Estimates, from a fitted model

# ML-estimated microhardness [GPa]; ML-estimated Young modulus [GPa]; ML-estimated bulk modulus B [GPa]; ML-estimated Debye θ [kelvin]
ScIr3 | 3.48 320 250 320
P63/mmc Ta0.28Mn2.72 | 8.2 210 140 420
Mn2W | 11.2 290 230 400
In0.01O0.99 | 0.96 13 5.5 200
NiAl3 | 6.9 170 110 530
NaAg | 0.473 23 26 170
HoCu2As | 4.26 130 100 290
Hf2.15Ir4.4Ni0.6B2 | 13.8 320 280 330
TiNiMoC3 | 16.8 370 270 680
Ag12BTe3CO18 | 2.44 50 74 230
Sn3W5 | 5.9 220 190 290
CaBi2Te2Se2 | 0.95 50 41 180
Eu3Sc5O12 | 10.9 210 170 510
mercury dihydride (HgH2) | 1.05 20 15 130
TmDyHoRh3 | 3.22 110 120 240
I4/m SeTi4 | 5.8 150 120 360